Calculated results with some random noise added

We ran approximate HSE06 on the S_O-F_i complex in monoclinic HfO2 (P21/c) (remark: S_O–F_i can rearrange into a lower defect; F_i can rearrange into a lower defect) and found that its complex binding energy, S_O(+2) + F_i(-1) → S_O–F_i(+1) is 2.52 eV.